Machine-learning estimates.

Calculations on Ca4NiPd2 (No. 123) with ML-r2SCAN yield an intraband plasma frequency of 3.37 eV. Calculations on Fe2Ga11Mn2Sn11 (No. 217) with ML-r2SCAN yield an intraband plasma frequency of 2.83 eV. Calculations on ErMg3Ni8 (No. 160) with ML-r2SCAN yield an intraband plasma frequency of 3.55 eV. Calculations on Ge7Rh5Zr (No. 44) with ML-r2SCAN yield an intraband plasma frequency of 2.48 eV. With ML-r2SCAN, from the Fermi surface, we obtain for Ba7CuAu4 (Cm) an average plasma frequency of 1.98 eV. Calculations on Cu2O4Ru (No. 176) with ML-r2SCAN yield an intraband plasma frequency of 1.03 eV. With ML-r2SCAN, we obtain for Cr21N5Ta14 (No. 166) an intraband plasma frequency of 2.07 eV. Calculations on Zn8SiSbPt4 (I-42m) with ML-r2SCAN yield an intraband plasma frequency of 4.09 eV. With ML-r2SCAN, we obtain for Co2Sc3Zr (No. 63) an intraband plasma frequency of 2.19 eV. Calculations on Cu15Mg4Pt2Sc6Zn30 (No. 166) with ML-r2SCAN yield an intraband plasma frequency of 3.47 eV. Calculations on Ca6Ga3Ni2Pd2Pt (Pmm2) with ML-r2SCAN yield an intraband plasma frequency of 3.49 eV. With ML-r2SCAN, we obtain for AlB2InMnNb2 (No. 25) an intraband plasma frequency of 2.70 eV. With ML-r2SCAN, we obtain for Al2FePd7Pt14 (No. 24) an intraband plasma frequency of 3.45 eV. Calculations on MgRu2Si2Zn (No. 115) with ML-r2SCAN yield an intraband plasma frequency of 3.36 eV. Calculations on Sr2La3Te3 (P63/mcm) with ML-r2SCAN+rVV10 yield an intraband plasma frequency of 1.86 eV. With ML-r2SCAN, we obtain for FeLaNi (No. 74) an intraband plasma frequency of 2.83 eV. Calculations on CTeY2 (No. 194) with ML-r2SCAN yield an intraband plasma frequency of 1.34 eV. With ML-r2SCAN, we obtain for CaGe2MgPd (No. 119) an intraband plasma frequency of 4.51 eV. Calculations on As2AuGd (No. 64) with ML-r2SCAN yield an intraband plasma frequency of 3.40 eV. With ML-r2SCAN, we obtain for Ni5CuGe3 (P63/mcm) an intraband plasma frequency of 4.18 eV. Calculations on Ca2Mn6ZnB (R-3m) with ML-r2SCAN yield an intraband plasma frequency of 1.63 eV. Calculations on Mg8Ti2Ir7Rh14C8 (P2/m) with ML-r2SCAN yield an intraband plasma frequency of 3.60 eV. Calculations on Ca3LaRh4Zn8 (No. 63) with ML-r2SCAN yield an intraband plasma frequency of 3.23 eV. With ML-r2SCAN+rVV10, we obtain for Ba2PdSb2 (No. 12) an intraband plasma frequency of 2.01 eV.